Output of a DFT surrogate for known or invented materials (not simulated directly):

We ran ML-DD-RSH-CAM on v_{C} in SiC (No. 29) (remark: further charges may be stable) and found that its transition level above valence band (+1/0) is 2.01 eV. When W_{K} in K2SrTiO4 (No. 31) is calculated with ML-r²SCAN with HSE06 band edges (remark: further charges may be stable), the transition level above valence band (+1/0) is 4.21 eV. When v_{As} in CdGaAsS (No. 160) is calculated with ML-DD-RSH-CAM (remark: further charges may be stable), the transition level above valence band (+1/0) is 1.17 eV. When Si_{Ge} in K4GeO4 (No. 2) is calculated with ML-r²SCAN with HSE06 band edges (remark: further charges may be stable), the transition level above valence band (+1/0) is 1.08 eV. When O_{N} in ScAlN2 (No. 26) is calculated with ML-r²SCAN with HSE06 band edges (remark: further charges may be stable), the transition level above valence band (+1/0) is 3.55 eV. When W on Bi's site in Bi(HSeO3)(SeO3) (Cc) is calculated with ML-DD-RSH-CAM (remark: further charges may be stable), the transition level above valence band (+1/0) is 3.49 eV. When Br_{O} in SrSO4 (No. 62) is calculated with ML-r²SCAN with HSE06 band edges (remark: further charges may be stable), the transition level above valence band (+1/0) is 3.83 eV. We ran ML-HSE on Rh_{As} in Ba6Rh2AsI3 (No. 12) (remark: further charges may be stable) and found that its transition level above valence band (+1/0) is 0.50 eV. When Nb_{Zr} in CaZrO3 (No. 62) is calculated with ML-HSE (remark: further charges may be stable), the transition level above valence band (+1/0) is 4.40 eV. When Sc_{Ag} in AgCd2InS4 (No. 121) is calculated with ML-r²SCAN+rVV10 with HSE06 band edges (remark: further charges may be stable), the transition level above valence band (+1/0) is 1.71 eV. We ran ML-HSE on Sb_{Al} in Al2AsSb (No. 33) (remark: further charges may be stable) and found that its transition level above valence band (+1/0) is 0.93 eV. When Se vacancy in Sc4SeS5 (C2/m) is calculated with ML-HSE (remark: further charges may be stable), the transition level above valence band (+1/0) is 0.91 eV. When v_{N} in Ga3ScN4 (No. 6) is calculated with ML-HSE (remark: further charges may be stable), the transition level above valence band (+1/0) is 2.90 eV. We ran ML-HSE on F_{O} in Ba4Ti3O10 (No. 42) (remark: further charges may be stable) and found that its transition level above valence band (+1/0) is 3.55 eV. When F on Se's site in TaAg4PSe2S5 (Cmm2) is calculated with ML-r²SCAN+rVV10 with HSE06 band edges (remark: further charges may be stable), the transition level above valence band (+1/0) is 0.99 eV. We ran ML-r²SCAN with HSE06 band edges on Sn on Ti's site in Ca11Ti10Sn7O45 (P1) (remark: further charges may be stable) and found that its transition level above valence band (+1/0) is 0.70 eV. When Br_{S} in Pt2SnS6 (No. 12) is calculated with ML-HSE (remark: further charges may be stable), the transition level above valence band (+1/0) is 1.38 eV. We ran ML-HSE on Fe on Hf's site in BaHfSi3O9 (P-6c2) (remark: further charges may be stable) and found that its transition level above valence band (+1/0) is 0.44 eV. When Sb_{Si} in Sr3SiO (No. 62) is calculated with ML-r²SCAN+rVV10 with HSE06 band edges (remark: further charges may be stable), the transition level above valence band (+1/0) is 0.69 eV. We ran ML-HSE on S_{Cd} in CdSrS2 (No. 26) (remark: further charges may be stable) and found that its transition level above valence band (+1/0) is 0.75 eV. When As_{O} in SiO2 (No. 9) is calculated with ML-r²SCAN with HSE06 band edges (remark: further charges may be stable), the transition level above valence band (+1/0) is 2.68 eV. When S_{O} in MgSeO4 (No. 62) is calculated with ML-r²SCAN with HSE06 band edges (remark: further charges may be stable), the transition level above valence band (+1/0) is 2.79 eV. We ran ML-DD-RSH-CAM on Mo_{V} in LaV2O6(ClO3) (No. 57) (remark: further charges may be stable) and found that its transition level above valence band (+1/0) is 3.16 eV.